At the ML-DFT (PBEsol) level, the neutral N vacancy in Hf2N3Sc [Immm, No. 71] (N-rich conditions) shows an energy of formation of 3.98 eV.